Crystal; Space group; Method; Remark; Result
Sr3Ca2La5P5S5; Pccn, No. 56; ML-r2SCAN+rVV10; -; bulk modulus B 62 GPa
melt-quenched amorphous Al0.46Zr0.32Hf0.22O1.118N0.435; -; ML-r2SCAN+rVV10; a learned potential made the glass; modulus of elasticity 156 GPa
In0.3125Al0.6875N/In0.25Al0.75N on GaN(0001); -; ML-HSE06 + spin-orbit coupling; this method failed a lab check; VBO (In0.3125Al0.6875N − In0.25Al0.75N) 0.14 eV
Sc8P3OS4; R-3m, No. 166; ML-r2SCAN+U; -; bulk modulus B 106 GPa
MgBe2Te3; Cc, No. 9; ML-HSEsol; without LO-TO splitting; ω_max(Γ) 476 cm⁻¹
Fd-3m ZnRh2O4(110) on I222 Ag2BaSnSe4(001); -; ML-r2SCAN+rVV10; this method failed a lab check; work of separation 1.58 J/m2
Sr2NiPt4Sn3 (100) surface; P-4m2, No. 115; ML-RPBE; -; H adsorption energy (RPBE) -0.33 eV
melt-quenched amorphous C69N31 (ρ = 2.052 g/cm³); -; ML-r2SCAN+rVV10; a learned potential made the glass; formation energy 0.12 eV atom⁻¹